Read every value below as a machine-learned estimate of what the stated method would give, not as a calculation or measurement. Some random noise has been added.

We consider interstitial molybdenum attached to the Ga4V complex in diamond-cubic Ge, for which the ML-predicted hybrid DFT (HSE06) attachment energy (one extra neutral interstitial joining a neutral cluster, positive if bound) is 2.7 eV.
The table lists the ML-predicted hybrid DFT (HSE06) interstitial binding energy (relative to the existing neutral cluster and a distant neutral interstitial, positive if bound) for an extra boron atom between lattice sites attached to the vacancy-centred SeV cluster in germanium as 4.0 eV.
Turning to the Al3Sc(111)/WSi-terminated pentatungsten trisilicide (110) (W5Si3 type) boundary decorated with phosphorus at 11.2 atoms per nm² (remark: this method has passed no lab check, and failed one on pairs that react), the ML-predicted r2SCAN+rVV10 work of adhesion (energy per area to part the interface into relaxed surfaces, leaving the impurity where the energy is lower) amounts to 1.7 J m⁻².
At the ML-predicted DFT (r2SCAN) level, the interfacial dopant segregation energy for one molybdenum atom in an interstitial position at the interface of silicon(111) with an overlayer of trimolybdenum silicide (remark: an idealized interface) is -1.9 eV.
The ML-predicted hybrid DFT (HSE06) binding energy (positive if they attract) (between neutral defects) for cobalt at an interstitial site next to gold at an interstitial site in Si is about 1.28 eV.
The table lists the ML-predicted hybrid DFT (HSE06) binding energy Eb (neutral pair from neutral constituents, positive = bound) for Zn on Ge's site next to interstitial Zr in zinc-blende SiGe (F-43m, an ordered alloy) as 2.2 eV.
With exchange and correlation described by ML-predicted r2SCAN+rVV10, the relaxed adhesion energy (work per area to split the interface, minimized over which surface keeps the impurity) for an overlayer of chromium(110) on tantalum hemicarbide (01-11) (anti-CdI2 type) with 1.0e15 atoms/cm² of chlorine at the buried interface (remark: this method has passed no lab check, and failed one on pairs that react) is 1.0 J m⁻².
ML-predicted DFT (r2SCAN) predicts the film-substrate work of separation (including relaxation, with the impurity remaining on the surface where it is more stable) for YLF(101) (scheelite type) covered first with 1.2e15 aluminum atoms per square centimetre and then with niobium(110) (remark: not checked against measurements) to be 0.8 J m⁻².
Checked the ML-predicted r2SCAN+rVV10 relaxed film-substrate work of separation for the silver(111)/B-terminated hafnium diboride (0001) (aluminium diboride type) stack with 5.0 atoms of hydrogen per square nanometre between the layers (remark: this method has passed no lab check, and failed one on pairs that react) and got 2.1 J m⁻².
Density functional theory with ML-predicted DFT (r2SCAN) puts the interface segregation energy for the sulfur interstitial at the plane of contact between PdGa and silicon(100) (remark: an idealized interface) at -2.0 eV.
In the ML-predicted DFT (r2SCAN) description of the sodium(110)/tantalum nitride (001) (rock salt structure) boundary decorated with boron at a dose of 7.8e14 cm^-2 (remark: not checked against measurements), the work of adhesion (energy per area to part the interface into relaxed surfaces, leaving the impurity where the energy is lower) is 1.5 J m⁻².
For selenium incorporated on the oxygen sublattice complexed with chlorine incorporated on the oxygen sublattice in rutile SnO₂ (P4₂/mnm, #136), the complex binding energy for neutral defects (isolated defects minus complex) at the ML-predicted hybrid DFT (HSE06) level of theory is 0.0 eV.
Note on Sb on the Se site paired with the W vacancy in 2H-WSe2 (P63/mmc, no. 194): association energy (neutral pair from neutral constituents, positive = bound) with ML-predicted hybrid DFT (HSE06) is about 0.98 eV.
Within the ML-predicted DFT (r2SCAN) approximation, the interfacial segregation energy for tellurium substituting for Si at the plane of contact between niobium dihydride and silicon(110) (remark: an idealized interface) takes the value -1.93 eV.
Density functional theory with ML-predicted DFT (r2SCAN) puts the segregation energy (best interface site versus semiconductor bulk, negative values favour pile-up) for a single scandium interstitial located at the germanium(110)/thallium (hcp) boundary (remark: an idealized interface) at about -2.02 eV.
According to ML-predicted DFT (r2SCAN), the segregation energy (best interface site versus semiconductor bulk, negative values favour pile-up) for selenium occupying one Si site at an interface site in the a-TiO2/silicon(100) stack (remark: an idealized interface; a learned potential made the glass) equals -0.8 eV.
We consider the iron(110)/hafnium carbide (001) (rock salt type) interface with 1/3 ML of silicon (remark: this method has passed no lab check, and failed one on pairs that react), for which the ML-predicted r2SCAN+rVV10 relaxed film-substrate work of separation is 2.71 J m⁻².
